Fd-3m ZrW₂(100)/P-3m1 Sm₂O₂Se(01-11) contact by ML-r²SCAN+rVV10 with HSE06 band edges (remark: this method failed a lab check; 4f levels left out) => n-type barrier height 0.73 eV
Pd host with Mo solute at T = 600 K by ML-DFT-r2SCAN => grain boundary segregation free energy -0.17 eV
Cu₂ZnGeO₂S₂ in C2, neutral S vacancy defect (VS), μ_S at the S-rich limit by ML-DFT-r2SCAN => formation energy E_f 2.25 eV
Pt₃Pb/BP(110) interface by ML-r²SCAN with HSE06 band edges (remark: this method failed a lab check) => n-type barrier height 1.22 eV
Mg₂₈CdZn₂SnO₃₂ in I4/mmm, (100) surface plane by ML-DFT-r2SCAN => VBM depth below vacuum 3.28 eV
Mo₃Sr on Al₂O₃ by ML-DFT-r2SCAN (remark: a learned potential made the glass) => unrelaxed W_sep 2.11 J/m²
Zr₂PbO in P6₃/mmc, (0001) surface plane by ML-DFT-r2SCAN => NH₃ adsorption energy (r2SCAN) -1.27 eV
Zn₃BeS₄ in I-42m, Zn self-interstitial (Znᵢ) by ML-r²SCAN with HSE06 band edges (remark: further charges may be stable) => ε(+/0) − Ev 2.67 eV
Ga3PSe3 in C2/c by ML-DFT-HSE06 => predicted band gap 1.45 eV
Ba4Cu2O7 in P21/c, O vacancy by ML-DFT-HSE06 (remark: further charges may be stable) => ε(0/-) − Ev 1.52 eV
Y₂AlV₂Ga in Imma by ML-DFT-r2SCAN => ΔEf -0.34 eV/atom
MgPdF₆ in P4₃2₁2 by ML-DFT-r2SCAN => total (electronic + ionic) dielectric constant 4.91
Y₂Mg₃Be₉Bi₂S₁₈ in R3m by ML-DFT-r2SCAN => isotopically pure average lattice thermal conductivity at 300 K (r2SCAN, BTE) 5.1 W/m-K
Be₇HgPo₈ in C2, (310) surface plane by ML-DFT-r2SCAN => VBM depth below vacuum 5.00 eV
ScRe₂/3C-SiC(110) interface by ML-r²SCAN with HSE06 band edges (remark: this method failed a lab check) => n-type barrier height 0.43 eV
F-43m InSb(110) on R-3m ScAlCO(01-12) by ML-r²SCAN+rVV10 with HSE06 band edges => VBO (InSb relative to ScAlCO) 0.00 eV